Rough figures, taken from calculations and perturbed at random

[approximate HSE06] monoclinic hafnia (space group P21/c, monoclinic), substitutional N on the O site neighboring substitutional Al on the Hf site (remark: the host may rearrange around N_O(+3)): complex binding energy (positive if bound) for (Al_Hf-N_O)[2+] formed from Al_Hf[-] + N_O[3+] = 2.82 eV
[approximate HSE06] α-aluminum oxide, substitutional Y on the Al site neighboring substitutional Ga on the Al site: complex binding energy (positive if bound) for (Ga_Al-Y_Al)[+] formed from Ga_Al[0] + Y_Al[+] = 0.15 eV
[approximate HSE06] α-quartz silicon dioxide (space group P3221, trigonal), Cu interstitial neighboring substitutional S on the O site (remark: the host may rearrange around S_O–Cu_i(-1); the host may rearrange around Cu_i(-1)): complex binding energy (positive if bound) for Fermi level at the conduction band minimum = 0.48 eV